Estimates, from a fitted model

Columns: ML-estimated thermal conductivity [W/mK]; ML-estimated bulk modulus B [GPa]
Na2IrF6 = 2.30 36
MgZr0.15Si0.85N2 = 8.0 160
BeAl1.98Cr0.02O4 = 28.6 240
Mg3Si2Te6 = 1.94 31
SrNiSO = 3.07 62
Sn3Te6Bi2 (space group R-3m) = 0.63 35
Nd3B5O12 = 4.41 150
KYTi2O6 = 2.86 160
AgIrSeO = 2.75 100
TiCrTe3 = 1.33 42
Be0.2Mg0.8Se = 3.32 56
Ni2SnSe4 = 2.63 72
Li2ZrSeO6 = 3.56 120
InSiMo3 = 14.7 190
LaZnSO = 2.48 78
K10ZnAs2P2 = 0.96 17
Ca3AlSb3 = 1.52 41
Ca0.7Y0.3Ti0.8Fe0.2O3 = 1.94 170
In4Sb2Se9 = 0.70 28
TbScTe3 = 0.99 48
Cs6Ti2O7 = 0.82 32
Au5CuSb2 = 18.4 110
ZrNiAs = 8.3 150
KGa(WSe4)2 = 1.13 20
MnGa2 = 11.8 79
Ho3Al5O12 = 9.3 190
CaHgCl4 = 0.71 26
Hf3Ni3Te4 = 3.71 59
GdMn2Bi2 = 2.90 45
Nd2Ge2S7 (space group P41) = 0.98 50
Cd0.1Mg0.9Te = 2.86 39
V5B2Sb6 = 4.93 90